La2MgIr2Ga (space group Ibam)
functional: ML-r²SCAN
largest principal value of ωp: 3.79 eV

ErNiSb2 (space group Cmcm)
functional: ML-r²SCAN
largest principal value of ωp: 4.74 eV

Pb5As2 (space group Ibam)
functional: ML-r²SCAN
largest principal value of ωp: 3.39 eV

CaAgAuIn2 (space group Imm2)
functional: ML-r²SCAN
largest principal value of ωp: 6.24 eV

BaLaAg (space group P4/nmm)
functional: ML-r²SCAN
largest principal value of ωp: 3.50 eV

NiFe6In (space group P4/mmm)
functional: ML-r²SCAN
largest principal value of ωp: 5.70 eV

Mg6PdRu2Au3 (space group P4/mmm)
functional: ML-r²SCAN
largest principal value of ωp: 5.37 eV

Ca3Lu4Tl3GaCo4Ag4 (space group I-4m2)
functional: ML-r²SCAN
largest principal value of ωp: 2.68 eV

FeCo4La (space group Cmmm)
functional: ML-r²SCAN
largest principal value of ωp: 3.99 eV

WMnNi6 (space group P4/mmm)
functional: ML-r²SCAN
largest principal value of ωp: 2.33 eV

Ho5Sb3 (space group P6_3/mcm)
functional: ML-r²SCAN+rVV10
largest principal value of ωp: 3.35 eV

CaNi4Ga (space group Cmmm)
functional: ML-r²SCAN
largest principal value of ωp: 4.49 eV